| compound | symmetry | case | theory | remark | result |
|---|---|---|---|---|---|
| film of crystalline MoTiC₂ on a-ZrO₂ | - | - | ML-r2SCAN | a learned potential made the glass; this method failed a lab check | effective work function 4.19 eV |
| GeWS3 | P21/c | Nb on W's site | ML-HSE06 | further charges may be stable | transition level above valence band (0/-1) 0.16 eV |
| amorphous 60.1SiO₂·26.6K₂O·13.3Na₂O | - | - | ML-r2SCAN+rVV10 | a learned potential made the glass | density 2.44 g/cm³ |
| orthorhombic inverse perovskite Ca₃GeO | Pnma | substitutional Pm on the Ca site | an ML model of the study of a defect (r2SCAN, against HSE06's band edges) | further charges may be stable | defect's formation energy in mid-gap, under the growth that favours it 0.33 eV |
| calcium zinc oxide CaZnO₂ | Pna2₁ | - | ML-r2SCAN | - | electronic permittivity 3.52 |
| titanium tungsten silicide Ti₂WSi₆ | C222 | (010) slab | ML-r2SCAN | - | surface energy 2.12 J/m2 |
| BaMo on amorphous ZrO2 with 7 O/nm² between them | - | - | ML-r2SCAN | a learned potential made the glass | unrelaxed work of separation 2.79 J/m² |
| Sr₃Al₃Ge₂SbO₁₄ | P321 | substitutional Sn on the Sb site | ML-r2SCAN with HSE06 band edges | further charges may be stable | transition level above valence band (+1/0) 0.69 eV |
| aluminium diboride-structured ScB₂(101̄1)/Pd(001) interface | - | - | ML-r2SCAN+rVV10 | this method failed a lab check | work of separation 4.30 J/m² |
| TaSbF10 | P-1 | (110) surface, from the bulk band edges | ML-HSE06 | - | ionization potential 12.06 eV |
| zinc beryllium sulfide ZnBeS₂ | I4̄2d | (112) slab, from the bulk band edges | ML-HSE06 | - | ionization potential 6.99 eV |
| Zr4Al13C2 | Pmm2 | - | ML-r2SCAN | - | mean linear thermal expansion at 300 K 9.9 ppm/K |
| LiCu3O2 | R-3m | Li vacancy | ML-r2SCAN with HSE06 band edges | further charges may be stable | transition level above valence band (0/-1) 0.15 eV |
| Na₂Er₂TlGaCl₁₂ | P1̄ | - | ML-r2SCAN+rVV10 | - | formation energy -2.13 eV/atom |
| InₓGa₁₋ₓAs (x = 0.1875)/In₀.₇₅Al₀.₂₅As₀.₈₇₅Sb₀.₁₂₅ heterostructure, strained to InP (001) | - | - | ML-HSE06 + spin-orbit coupling | this method failed a lab check | hole barrier from the first layer into the second -0.03 eV |
| barium metaantimonate | P3̄1m | substitutional Fe on the Sb site, in the growth limit that most favours this defect | ML-r2SCAN with HSE06 band edges | further charges may be stable | formation energy with Fermi level in mid gap 1.91 eV |
| Ti₄C₂SeTe | P6̄m2 | - | ML-r2SCAN | - | bulk modulus 159 GPa |
| β-Ca₃Al₂N₄ | - | native N interstitial | ML-r2SCAN with HSE06 band edges | further charges may be stable | transition level above valence band (0/-1) 1.78 eV |
| amorphous Ga7Te93 | - | - | ML-r2SCAN+rVV10 | a learned potential made the glass | Young's modulus 19.6 GPa |
| monolayer ZrS3 on Os(10-10) | - | - | ML-r2SCAN+rVV10 with HSE06 band edges | this method failed a lab check | electron barrier 0.19 eV |
| CsPbBSe₃ | P2₁3 | - | ML-r2SCAN+rVV10 | - | electron effective mass 1.70 m_e |
| ScB2 | I41/amd | - | ML-PBEsol + spin-orbit coupling | - | resistivity at 300 K 10.3 μΩ cm |
| amorphous 75.1ZrO₂·10.5Y₂O₃·14.4HfO₂ | - | - | ML-r2SCAN+rVV10 | a learned potential made the glass | Young's modulus 137 GPa |
| amorphous As74Mg26 oxynitride with 32% N | - | - | an ML model of a learned potential | - | density 3.91 g/cm³ |